## Sr3La9Cr8Ga4Ni4 in Cmcm
ML-r²SCAN results
maximum plasma energy ħω_p: 1.92 eV

## ordered ScIn₀.₇₅Al₀.₂₅ in R3̄m, No. 166
ML-r²SCAN results
maximum plasma energy ħω_p: 3.34 eV